Neural-network predictions for real and hypothetical materials:

crystal & theory & remark & electron barrier [eV] \\
\hline
monolayer GaTe/VN(100) & ML-r2SCAN+rVV10 with HSE06 band edges & this method failed a lab check & 0.41 \\
monolayer α-In2Se3 (octahedral In down) on Fe(110) & ML-r2SCAN+rVV10 with HSE06 band edges & this method failed a lab check & 0.01 \\
monolayer BiOCl on Au(110) & ML-r2SCAN+rVV10 with HSE06 band edges & this method failed a lab check & -0.09 \\
monolayer GeSe/Cd(0001) & ML-r2SCAN+rVV10 with HSE06 band edges & this method failed a lab check & 0.67 \\
monolayer SnO on TiC(100) & ML-r2SCAN+rVV10 with HSE06 band edges & this method failed a lab check & 1.59 \\
monolayer TiS$_{3}$/TiS$_{2}$ & ML-r2SCAN+rVV10 with HSE06 band edges & this method failed a lab check & 0.88 \\
monolayer MoTe$_{2}$/NiTe$_{2}$ & ML-r2SCAN+rVV10 with HSE06 band edges & this method failed a lab check & 0.74 \\
monolayer WSSe (S side down)/Ir(110) & ML-r2SCAN+rVV10 with HSE06 band edges & this method failed a lab check & 0.78 \\